Estimated by a model fitted to DFT

Compound	Space group	System	Theory	Binding energy for Mo_Ga(0) + N_i(-1) → Mo_Ga–N_i(-1) [eV]
wurtzite GaN	P63mc	Mo occupying one Ga site directly beside the N_i defect	ML-predicted HSE06	1.51